# Learned estimates of DFT results for materials that may not exist (not simulated directly)

Calculations on NbAlPtO6 (P21/m) with ML-r²SCAN+U (remark: without LO-TO splitting) yield a highest zone-center phonon of 838 cm⁻¹.
Calculations on Sc2Si2O9H4 (P1) with ML-r²SCAN+rVV10 (remark: without LO-TO splitting) yield a highest zone-center phonon of 3775 cm⁻¹.
Calculations on Sn5Ca2Li2Te8 (R-3m) with ML-r²SCAN+rVV10 (remark: without LO-TO splitting) yield a highest zone-center phonon of 274 cm⁻¹.
Calculations on Mg29O28 (P4/mmm) with ML-r2SCAN (remark: without LO-TO splitting) yield a highest zone-center phonon of 645 cm⁻¹.
Calculations on Ni3(SbTe4)2 (P21/c) with ML-r²SCAN+U (remark: without LO-TO splitting) yield a highest zone-center phonon of 226 cm⁻¹.
With ML-r2SCAN, we obtain for Au12Rh5Ni5Cu18 (Cmmm) (remark: without LO-TO splitting) a highest zone-center phonon of 257 cm⁻¹.
With ML-r2SCAN, we obtain for Rb3AuTe4 (Pmmn) (remark: without LO-TO splitting) a highest zone-center phonon of 171 cm⁻¹.
Calculations on AlHgRbF6 (P312) with ML-r2SCAN (remark: without LO-TO splitting) yield a highest zone-center phonon of 586 cm⁻¹.
Calculations on La4N3 (R-3m) with ML-r2SCAN (remark: without LO-TO splitting) yield a highest zone-center phonon of 406 cm⁻¹.
Calculations on MgMnSe2O8 (I-4m2) with ML-r²SCAN+U (remark: without LO-TO splitting) yield a highest zone-center phonon of 916 cm⁻¹.
With ML-r2SCAN, we obtain for Ga24S41As2 (P222) (remark: without LO-TO splitting) a highest zone-center phonon of 440 cm⁻¹.
Calculations on Bi4Ba10O3 (I4/mmm) with ML-r2SCAN (remark: without LO-TO splitting) yield a highest zone-center phonon of 255 cm⁻¹.